| Crystal | Symmetry | Case | Method | Isotope-pure κph at room temperature, averaged over directions (BTE, r2SCAN) [W/mK] |
|---|---|---|---|---|
| niobium cobalt indium antimonide (Nb2Co2InSb) | P-4m2, #115 | temperature: 300 | ML-r2SCAN+rVV10 | 20 |